| compound | symmetry | case | theory | remark | result |
|---|---|---|---|---|---|
| Sc2CuZn2(31-1) surface | No. 12 | - | ML-r²SCAN | - | E_vac − E_F 3.78 eV |
| glassy Mg13.9Al13.4La10.9Si3.8O58 | - | - | ML-r²SCAN | a learned potential made the glass | energy of formation per atom -3.20 eV per atom |
| layered perovskite Ca3Ti2O7 | - | Cl_O, at the chemical potential limit most favorable to the defect | ML-r2SCAN with HSE06 band edges | further charges may be stable | midgap formation energy -0.59 eV |
| TbNiSb(100)/SnO(001) interface | - | - | ML-r2SCAN+rVV10 with HSE06 band edges | 4f levels left out | band offset VBM(TbNiSb) − VBM(SnO) 0.25 eV |
| Gd3Si5 on F-terminated diamond(111) | - | - | ML-r2SCAN with HSE06 band edges | this method failed a lab check; 4f levels left out | E_c − E_F at the interface 0.63 eV |
| LaPt2B2C | No. 139 | - | ML-r²SCAN | - | average linear thermal expansion coefficient at 300 K 8.1 10⁻⁶/K |
| Y6Au2Zn | No. 71 | - | ML-r²SCAN | - | estimated bandgap 0.00 eV |
| glassy Te24.7P7.4O67.9 | - | - | ML-r2SCAN+rVV10 | a learned potential made the glass | ΔE_form -1.37 eV per atom |
| BaBiIO6 | No. 149 | Ag_Ba | an ML model of the study of a defect (r2SCAN, against HSE06's band edges) | further charges may be stable | energy of formation of the defect with the Fermi energy at the gap centre, in the growth limit that favours it 1.05 eV |
| KLa5S8 | No. 82 | - | ML-r²SCAN | - | hole effective mass 1.42 m₀ |
| GeICl3 | P21/m | - | ML-r2SCAN+rVV10 | - | estimated bandgap 3.04 eV |
| PtCoO2/GaN(0001) interface | - | - | ML-r2SCAN with HSE06 band edges | this method failed a lab check | E_c − E_F at the interface 0.61 eV |
| Ni13Ge19 | No. 225 | - | ML-r²SCAN | - | estimated bandgap 0.00 eV |
| Gd12Mg2Cu14O9 | No. 166 | - | ML-r²SCAN | - | ΔE_f -1.54 eV per atom |
| AlAs0.1875P0.8125/AlP heterojunction on GaAs(001) | - | - | ML-HSE06 with spin–orbit coupling | this method failed a lab check | band offset CBM(AlP) − CBM(AlAs0.1875P0.8125) -0.07 eV |
| Cmce BaSiN2(010) on F-43m SiGe(110) | - | - | ML-r2SCAN+rVV10 with HSE06 band edges | - | band offset VBM(BaSiN2) − VBM(SiGe) -0.29 eV |